Estimated by a model fitted to DFT

Compound & Method & Remark & Result \\
\hline
Sr(001) in contact with monazite-structured LaPO$_{4}$(010) & ML-r²SCAN+rVV10 & this method failed a lab check: a work of adhesion's change between two substrates & ideal work of separation (W$_{sep}$) 0.6 J m⁻² \\
ZrRh$_{3}$(100) (Pm$\bar{3}$m)/Hf$_{5}$Al$_{3}$N(10$\bar{1}$0) (P6$_{3}$/mcm) junction & ML-r²SCAN+rVV10 & - & separation work 5.5 J m⁻² \\
Pm-3m ZrRh3(110) on Aem2 Bi2TeO5(100) & ML-r²SCAN+rVV10 & this method failed a lab check: work of separation & separation work 1.7 J m⁻² \\
Rh(111) in contact with C(110) (diamond type) & ML-r²SCAN+rVV10 & this method failed its lab check & ideal work of separation (W$_{sep}$) 5 J m⁻² \\
Co$_{2}$B(101) (I4/mcm)/WS$_{2}$(0001) (P6$_{3}$/mmc) junction & ML-r²SCAN+rVV10 & this method failed a lab check: work of separation & separation work 0.8 J m⁻² \\
CsCl(110) (Pm$\bar{3}$m)/FeAs$_{2}$(010) (Pnnm) junction & ML-r²SCAN+rVV10 & - & separation work 0.2 J m⁻² \\
Cmce Bi2TeO6(010) on P-4m2 Si3Ge(112) [diamond structure (110)] & ML-r²SCAN+rVV10 & - & separation work 2.9 J m⁻² \\
Ti$_{2}$AlC(0001) (P6$_{3}$/mmc)/Os(0001) (P6$_{3}$/mmc) junction & ML-r²SCAN+rVV10 & - & separation work 5.8 J m⁻² \\